# Machine-learning estimates for possibly hypothetical materials

Compound  Theory  Remark  Result
β-AlGaO<sub>3</sub>–β-Ga<sub>1.75</sub>In<sub>0.25</sub>O<sub>3</sub> heterointerface grown on β-Al<sub>0.75</sub>Ga<sub>1.25</sub>O<sub>3</sub>(−201)  an ML model of a dielectric-dependent hybrid with spin–orbit coupling  this method failed a lab check  valence band discontinuity ΔE<sub>v</sub> (positive if higher in β-AlGaO<sub>3</sub>) -0.39 eV
SrSn<sub>0.25</sub>Hf<sub>0.75</sub>O<sub>3</sub>–Pb<sub>0.5</sub>Ba<sub>0.5</sub>SnO<sub>3</sub> heterointerface grown on CaSn<sub>0.25</sub>Zr<sub>0.75</sub>O<sub>3</sub>(001)  an ML model of a dielectric-dependent hybrid with spin–orbit coupling  this method failed a lab check  valence band discontinuity ΔE<sub>v</sub> (positive if higher in SrHf<sub>0.75</sub>Sn<sub>0.25</sub>O<sub>3</sub>) -0.58 eV
Ca<sub>0.5</sub>Sr<sub>0.5</sub>SnO<sub>3</sub>–PbHfO<sub>3</sub> heterointerface grown on NdScO<sub>3</sub>(001)  an ML model of a dielectric-dependent hybrid with spin–orbit coupling  this method failed a lab check  valence band discontinuity ΔE<sub>v</sub> (positive if higher in Sr<sub>0.5</sub>Ca<sub>0.5</sub>SnO<sub>3</sub>) -1.50 eV
BaTi<sub>0.25</sub>Zr<sub>0.75</sub>O<sub>3</sub>–PbSnO<sub>3</sub> heterointerface grown on PbSnO<sub>3</sub>(001)  an ML model of a dielectric-dependent hybrid with spin–orbit coupling  this method failed a lab check  valence band discontinuity ΔE<sub>v</sub> (positive if higher in BaZr<sub>0.75</sub>Ti<sub>0.25</sub>O<sub>3</sub>) -0.75 eV
β-Ga<sub>1.5</sub>Al<sub>0.5</sub>O<sub>3</sub>–β-In<sub>0.5</sub>Al<sub>0.5</sub>GaO<sub>3</sub> heterointerface grown on β-Al<sub>1.5</sub>In<sub>0.5</sub>O<sub>3</sub>(010)  an ML model of a dielectric-dependent hybrid with spin–orbit coupling  this method failed a lab check  valence band discontinuity ΔE<sub>v</sub> (positive if higher in β-Al<sub>0.5</sub>Ga<sub>1.5</sub>O<sub>3</sub>) -0.15 eV
KTaO3/CaZrO3 on CaHfO3(001)  an ML model of a dielectric-dependent hybrid with spin–orbit coupling  this method failed a lab check  valence band discontinuity ΔE<sub>v</sub> (positive if higher in KTaO<sub>3</sub>) 0.31 eV
β-Al0.75In0.25GaO3/β-AlGaO3 on β-In0.25Ga1.75O3(−201)  an ML model of a dielectric-dependent hybrid with spin–orbit coupling  this method failed a lab check  valence band discontinuity ΔE<sub>v</sub> (positive if higher in β-Al<sub>0.75</sub>In<sub>0.25</sub>GaO<sub>3</sub>) 0.18 eV
β-Al1.5In0.5O3/β-Al1.5Ga0.5O3 on β-Ga2O3(001)  an ML model of a dielectric-dependent hybrid with spin–orbit coupling  this method failed a lab check  valence band discontinuity ΔE<sub>v</sub> (positive if higher in β-Al<sub>1.5</sub>In<sub>0.5</sub>O<sub>3</sub>) 0.03 eV
LaScO<sub>3</sub>–SrHfO<sub>3</sub> heterointerface grown on SrHfO<sub>3</sub>(001)  an ML model of a dielectric-dependent hybrid with spin–orbit coupling  this method failed a lab check  valence band discontinuity ΔE<sub>v</sub> (positive if higher in LaScO<sub>3</sub>) 0.54 eV
La0.5Y0.5Al0.5Sc0.5O3/KTaO3 on KNbO3(001)  an ML model of a dielectric-dependent hybrid with spin–orbit coupling  this method failed a lab check  valence band discontinuity ΔE<sub>v</sub> (positive if higher in La<sub>0.5</sub>Y<sub>0.5</sub>Al<sub>0.5</sub>Sc<sub>0.5</sub>O<sub>3</sub>) 0.00 eV
SrTi<sub>0.25</sub>Sn<sub>0.75</sub>O<sub>3</sub>–CaSnO<sub>3</sub> heterointerface grown on KNbO<sub>3</sub>(001)  an ML model of a dielectric-dependent hybrid with spin–orbit coupling  this method failed a lab check  valence band discontinuity ΔE<sub>v</sub> (positive if higher in SrSn<sub>0.75</sub>Ti<sub>0.25</sub>O<sub>3</sub>) 0.33 eV
β-Al1.5In0.5O3/β-AlGaO3 on β-Al0.5Ga1.5O3(−201)  an ML model of a dielectric-dependent hybrid with spin–orbit coupling  this method failed a lab check  valence band discontinuity ΔE<sub>v</sub> (positive if higher in β-Al<sub>1.5</sub>In<sub>0.5</sub>O<sub>3</sub>) 0.20 eV
YSc<sub>0.25</sub>Ga<sub>0.75</sub>O<sub>3</sub>–LaGa<sub>0.25</sub>Al<sub>0.75</sub>O<sub>3</sub> heterointerface grown on YGa<sub>0.75</sub>Sc<sub>0.25</sub>O<sub>3</sub>(001)  an ML model of a dielectric-dependent hybrid with spin–orbit coupling  this method failed a lab check  valence band discontinuity ΔE<sub>v</sub> (positive if higher in YGa<sub>0.75</sub>Sc<sub>0.25</sub>O<sub>3</sub>) -0.16 eV
LaLu<sub>0.5</sub>Al<sub>0.5</sub>O<sub>3</sub>–LaScO<sub>3</sub> heterointerface grown on SrTiO<sub>3</sub>(001)  an ML model of a dielectric-dependent hybrid with spin–orbit coupling  this method failed a lab check  valence band discontinuity ΔE<sub>v</sub> (positive if higher in LaAl<sub>0.5</sub>Lu<sub>0.5</sub>O<sub>3</sub>) 0.16 eV
Pb<sub>0.5</sub>Ca<sub>0.5</sub>SnO<sub>3</sub>–CaSnO<sub>3</sub> heterointerface grown on KNb<sub>0.25</sub>Sb<sub>0.75</sub>O<sub>3</sub>(001)  an ML model of a dielectric-dependent hybrid with spin–orbit coupling  this method failed a lab check  valence band discontinuity ΔE<sub>v</sub> (positive if higher in Ca<sub>0.5</sub>Pb<sub>0.5</sub>SnO<sub>3</sub>) 1.53 eV
Y<sub>0.5</sub>La<sub>0.5</sub>InO<sub>3</sub>–LaLu<sub>0.5</sub>Sc<sub>0.5</sub>O<sub>3</sub> heterointerface grown on Ba<sub>0.5</sub>Pb<sub>0.5</sub>Sn<sub>0.5</sub>Ti<sub>0.5</sub>O<sub>3</sub>(001)  an ML model of a dielectric-dependent hybrid with spin–orbit coupling  this method failed a lab check  valence band discontinuity ΔE<sub>v</sub> (positive if higher in La<sub>0.5</sub>Y<sub>0.5</sub>InO<sub>3</sub>) -0.17 eV